Predictions of a model fitted to DFT for materials that may not exist.

According to ML-r2SCAN+rVV10, amorphous Zn57Sn40In3 oxide (remark: a learned potential made the glass) has a ρ of 6.20 g/cm³. At the ML-r2SCAN level, a Ru2Si/β-Ga2O3(-201) Schottky contact shows an interfacial energy of 1.40 J m⁻². At the ML-r2SCAN on a learned potential's paths level, vacancy-mediated Ni self-diffusion in BaCa3Ni [Pmn21, orthorhombic] (path: the easiest) shows a diffusion energy barrier of 1.01 eV. According to ML-r2SCAN, a (110) slab of Au2InPd2 [I-4m2, tetragonal] has a WF of 4.75 eV. At the ML model of a dielectric-dependent hybrid with spin–orbit coupling level, the Ca0.5Sr0.5TiO3/KSb0.5Ta0.5O3 heterojunction, pseudomorphic on Ba0.5Ca0.5HfO3(001) (remark: this method failed a lab check) shows a valence band discontinuity ΔEv (positive if higher in the first layer) of 0.67 eV. At the ML-r2SCAN level, Ti6InSb [Amm2, orthorhombic] shows a shear modulus G of 51 GPa. At the ML-r2SCAN+rVV10 with HSE06 band edges level, interstitial Bi in BiAlS3 [P21/m] (in the growth that favours it most) (remark: further charges may be stable) shows a formation energy for EF in the middle of the band gap of 0.34 eV. According to ML-r2SCAN, AgTeIrPb2O9 [I4mm, tetragonal] (remark: without LO-TO splitting) has a highest optical phonon frequency at Γ of 723 cm^-1. At the ML model of a dielectric-dependent hybrid with spin–orbit coupling level, the SrHf0.75Zr0.25O3/KNbO3 heterojunction, pseudomorphic on BiScO3(001) (remark: this method failed a lab check) shows a valence band discontinuity ΔEv (positive if higher in the first layer) of -0.58 eV. According to ML-r2SCAN with HSE06 band edges, Ca on Rb's site in Rb2YNp3O12 [Fm-3m] (in the growth that favours it most) (remark: further charges may be stable) has a formation energy for EF in the middle of the band gap of 0.13 eV. At the ML-r2SCAN+rVV10 with HSE06 band edges level, a cubic Na(110) contact to cubic Li2O(111) (remark: this method failed a lab check) shows an n-type SBH of 3.61 eV. According to ML-r2SCAN+rVV10, Ge27As29Sb16Te28 glass (at.%) (remark: a learned potential made the glass) has a ρ of 5.46 g/cm³. According to ML-r2SCAN+rVV10, K(110)/rutile-type OsO2(110) (remark: this method failed a lab check) has a separation work of 1.88 J m⁻². According to ML-r2SCAN with HSE06's shift, (Ta2O5)0.307(SiO2)0.405(ZrO2)0.288 glass (remark: a learned potential made the glass; this method failed a lab check) has a predicted Tauc optical gap of 4.99 eV. At the ML-r2SCAN+rVV10 level, AgPdTe3 [P-1, triclinic] shows a shear modulus G of 17.1 GPa. According to ML-r2SCAN+rVV10, Si2Sn6GeO12 [P-1, triclinic] has a bulk elastic modulus of 31.4 GPa.